Approximate values from a learned model for known or invented materials (not first-principles results)

Co (0001) coating on HfSiO$_{4}$ (101) by ML-r2SCAN+rVV10 with HSE06 band edges → electron barrier 3.73 eV
Sn$_{2}$Ba$_{3}$ in I4/mmm by ML-r2SCAN meta-GGA → predicted band gap 0.00 eV
AgTaO$_{3}$/KTaO$_{3}$ heterojunction, coherently strained to (001)-oriented Ba$_{0.5}$Ca$_{0.5}$SnO$_{3}$ by an ML model of a dielectric-dependent hybrid + spin-orbit coupling (remark: this method failed a lab check) → electron barrier from the first layer into the second -0.07 eV
Si$_{0.8125}$Ge$_{0.1875}$/Ge$_{0.90625}$Sn$_{0.09375}$ heterojunction, coherently strained to (110)-oriented In$_{0.125}$Ga$_{0.875}$P by ML-HSE06 + spin-orbit coupling (remark: this method failed a lab check) → hole barrier from the first layer into the second -1.03 eV
Ag2Be2SnS5 in P21/c, P on S's site, in the growth that favours it most by ML-r2SCAN with HSE06 band edges (remark: further charges may be stable) → formation energy with Fermi level in mid gap 1.41 eV
orthorhombic SrSnO$_{3}$ (010) on a rhombohedral InSe (0001) substrate by ML-r2SCAN+rVV10 (remark: this method failed a lab check) → work of separation 0.43 J/m²
Y$_{8}$Co$_{7}$NiGe$_{16}$Ru$_{8}$ in I4/mmm by ML-r2SCAN meta-GGA → shear modulus 80 GPa
Sn (tin) in I4$_{1}$/amd, dilute-limit Ti incorporation by ML-r2SCAN meta-GGA → heat of solution from its element 0.63 eV